Rough figures, taken from calculations and perturbed at random.

Applied to Ge migration by the vacancy mechanism in Al (Fm-3m, fcc, on Al's site, paired with a vacancy of Al), approximate r²SCAN gives the peak energy of the highest guest-atom jump as 0.50 eV.
The table lists the approximate r²SCAN peak energy of the highest guest-atom jump for diffusion of gold-site aluminum via gold vacancies in fcc gold (Fm3̄m) as 0.08 eV.
In approximate HSE, the peak energy of the highest guest-atom jump associated with diffusion of oxygen-site sulfur via oxygen vacancies in tetragonal tin(II) oxide (P4/nmm, +2 charge state) is 0.6 eV.
Entry for diffusion of lanthanum-site tin via lanthanum vacancies in hexagonal lanthanum sesquioxide (P3̄m1, -2 charge state): approximate HSE peak energy of the highest guest-atom jump = about 1.53 eV.
Going by approximate r²SCAN, the peak energy of the highest guest-atom jump for diffusion of zirconium-site silicon via zirconium vacancies in monoclinic zirconium(IV) oxide (P2₁/c, -4 charge state) should be about 4.21 eV.
Checked the approximate HSE peak energy of the highest guest-atom jump for diffusion of oxygen-site sulfur via oxygen vacancies in rutile titanium(IV) oxide (P4₂/mnm, +2 charge state) and got 0.61 eV.
We report the approximate r²SCAN peak energy of the highest guest-atom jump for diffusion of oxygen-site sulfur via oxygen vacancies in zircon-type ZrSiO₄ (I4₁/amd, neutral) (remark: At the highest saddle the closed shell isn't the lowest electronic state) as 2.9 eV.
Note that the approximate r²SCAN peak energy of the highest guest-atom jump for S migration by the vacancy mechanism in SnO (P4/nmm, tetragonal, on O's site, paired with a vacancy of O, charge +2) is about 0.58 eV.
The approximate r²SCAN data give the peak energy of the highest guest-atom jump for diffusion of aluminum-site zinc via aluminum vacancies in wurtzite aluminium nitride (P6₃mc, -4 charge state) (remark: The guest and the vacancy have formal charges of one sign, so they may repel, and be kept together only by the definition) as 1.07 eV.
The value we adopt for the approximate r²SCAN peak energy of the highest guest-atom jump of diffusion of arsenic-site selenium via arsenic vacancies in zinc blende aluminium arsenide (F4̄3m, +2 charge state) (remark: The guest and the vacancy have formal charges of one sign, so they may repel, and be kept together only by the definition) is about 2.28 eV.
The predicted peak energy of the highest guest-atom jump for diffusion of arsenic-site tellurium via arsenic vacancies in zinc blende aluminium arsenide (F4̄3m, +2 charge state) (remark: The guest and the vacancy have formal charges of one sign, so they may repel, and be kept together only by the definition), using approximate HSE, is 2.36 eV.
For diffusion of ruthenium-site indium via ruthenium vacancies in hcp elemental ruthenium (P6₃/mmc), the peak energy of the highest guest-atom jump at the approximate r²SCAN level of theory is about 1.0 eV.
We consider diffusion of oxygen-site chlorine via oxygen vacancies in zircon-type hafnium(IV) silicate (I4₁/amd, +3 charge state), for which the approximate HSE peak energy of the highest guest-atom jump is about 3.3 eV.
Here the peak energy of the highest guest-atom jump for diffusion of oxygen-site nitrogen via oxygen vacancies in β-gallium sesquioxide (C2/m, -1 charge state) is given by approximate HSE as about 3.38 eV.
Within the approximate HSE approximation, the peak energy of the highest guest-atom jump for diffusion of silicon-site gallium via silicon vacancies in diamond-cubic elemental silicon (Fd3̄m, -1 charge state, unpaired electrons: 2) takes the value about 0.4 eV.
Applied to Si migration by the vacancy mechanism in AlN (P63mc, wurtzite, on Al's site, paired with a vacancy of Al, charge -2), approximate HSE gives the peak energy of the highest guest-atom jump as 3.1 eV.
Our approximate r²SCAN estimate of the peak energy of the highest guest-atom jump for diffusion of silicon-site phosphorus via silicon vacancies in fluorite-type cobalt disilicide (Fm3̄m) is about 1.72 eV.
For diffusion of titanium-site silicon via titanium vacancies in rutile titanium(IV) oxide (P4₂/mnm, -4 charge state), the approximate HSE peak energy of the highest guest-atom jump is about 1.57 eV.
